monoclinic LaInS3 [P21/m], sulfur-site vacancy, in the growth that favours it most
functional: ML-r²SCAN+rVV10 with HSE06 band edges
remark: further charges may be stable
formation energy with Fermi level in mid gap: 0.8 eV

monoclinic Cd2In2Te5 [C2], interstitial hydrogen
functional: an ML model of the study of a defect (r²SCAN+rVV10, against HSE06's band edges)
remark: further charges may be stable
defect's formation energy in mid-gap, under the growth that favours it: 1.6 eV

rhombohedral CsDyS2 [R-3m], bromine-for-sulfur substitution, in the growth that favours it most
functional: ML-r²SCAN+rVV10 with HSE06 band edges
remark: further charges may be stable
formation energy with Fermi level in mid gap: -0.4 eV

monoclinic Ba2ZnSi2O7 [C2/c], nickel-for-silicon substitution, in the growth that favours it most
functional: ML-r²SCAN with HSE06 band edges
remark: further charges may be stable
formation energy with Fermi level in mid gap: 1.3 eV

trigonal Sr3Ga3SbSi2O14 [P321], tin-for-gallium substitution, in the growth that favours it most
functional: ML-r²SCAN with HSE06 band edges
remark: further charges may be stable
formation energy with Fermi level in mid gap: 0.0 eV

BaSc(BO3)F2 [P-62c], interstitial Cu, in the growth that favours it most
functional: ML-r²SCAN with HSE06 band edges
remark: further charges may be stable
formation energy with Fermi level in mid gap: 2.8 eV

triclinic Ti3SiO8 [P-1], oxygen-site vacancy
functional: an ML model of the study of a defect (r²SCAN, against HSE06's band edges)
remark: further charges may be stable
defect's formation energy in mid-gap, under the growth that favours it: -1.2 eV

monoclinic magnesium metavanadate [C2/m], aluminum-for-magnesium substitution, in the growth that favours it most
functional: ML-r²SCAN with HSE06 band edges
remark: further charges may be stable
formation energy with Fermi level in mid gap: 0.0 eV

cubic Y3In7Ga6O24 [I4132], interstitial sodium
functional: an ML model of the study of a defect (r²SCAN, against HSE06's band edges)
remark: further charges may be stable
defect's formation energy in mid-gap, under the growth that favours it: 1.0 eV

La2MgZnTe5 [Cmc21], Zn on Mg's site, in the growth that favours it most
functional: ML-r²SCAN+rVV10 with HSE06 band edges
remark: further charges may be stable
formation energy with Fermi level in mid gap: 0.5 eV

Na6Tl2Te2P2Se9 [Cm], interstitial Na, in the growth that favours it most
functional: ML-r²SCAN with HSE06 band edges
remark: further charges may be stable
formation energy with Fermi level in mid gap: 0.6 eV

GdAgS2 [P41212], Pd on Ag's site
functional: an ML model of the study of a defect (r²SCAN, against HSE06's band edges)
remark: further charges may be stable
defect's formation energy in mid-gap, under the growth that favours it: 0.9 eV

rhombohedral InGeSe [R-3m], antimony-for-selenium substitution, in the growth that favours it most
functional: ML-r²SCAN+rVV10 with HSE06 band edges
remark: further charges may be stable
formation energy with Fermi level in mid gap: 0.8 eV

tetragonal Ba2ZrO4 [I4/mmm], interstitial hydrogen
functional: an ML model of the study of a defect (r²SCAN, against HSE06's band edges)
remark: further charges may be stable
defect's formation energy in mid-gap, under the growth that favours it: 0.6 eV

orthorhombic Y3O4Br [Cmcm], fluorine-for-oxygen substitution, in the growth that favours it most
functional: ML-r²SCAN with HSE06 band edges
remark: further charges may be stable
formation energy with Fermi level in mid gap: -1.4 eV

orthorhombic zinc monoantimonide [Pbca], tellurium-for-antimony substitution, in the growth that favours it most
functional: ML-r²SCAN with HSE06 band edges
remark: further charges may be stable
formation energy with Fermi level in mid gap: 1.0 eV

Y3Cu3Sb4 [I-43d], S on Sb's site, in the growth that favours it most
functional: ML-r²SCAN with HSE06 band edges
remark: further charges may be stable
formation energy with Fermi level in mid gap: 1.6 eV

monoclinic lanthanum oxide [C2/m], fluorine-for-oxygen substitution, in the growth that favours it most
functional: ML-r²SCAN with HSE06 band edges
remark: further charges may be stable
formation energy with Fermi level in mid gap: -1.5 eV

monoclinic La3SbO3 [C2/m], tin-for-antimony substitution, in the growth that favours it most
functional: ML-r²SCAN with HSE06 band edges
remark: further charges may be stable
formation energy with Fermi level in mid gap: -0.3 eV

tetragonal SrTiN2 [P4/nmm], lithium-for-strontium substitution, in the growth that favours it most
functional: ML-r²SCAN with HSE06 band edges
remark: further charges may be stable
formation energy with Fermi level in mid gap: 1.9 eV

orthorhombic Mg2(BO3)F [Pnma], nitrogen-for-oxygen substitution, in the growth that favours it most
functional: ML-r²SCAN with HSE06 band edges
remark: further charges may be stable
formation energy with Fermi level in mid gap: 2.3 eV

orthorhombic silver indium sulfide, tin-for-indium substitution
functional: an ML model of the study of a defect (r²SCAN, against HSE06's band edges)
remark: further charges may be stable
defect's formation energy in mid-gap, under the growth that favours it: 0.1 eV

rhombohedral Dy2Te6SeO17 [R3], chlorine-for-oxygen substitution
functional: an ML model of the study of a defect (r²SCAN, against HSE06's band edges, with one trapped carrier's self-interaction removed)
remark: further charges may be stable
defect's formation energy in mid-gap, under the growth that favours it: 1.7 eV

monoclinic K2GeSe4 [P21/c], potassium-on-selenium antisite, in the growth that favours it most
functional: ML-r²SCAN with HSE06 band edges
remark: further charges may be stable
formation energy with Fermi level in mid gap: 1.6 eV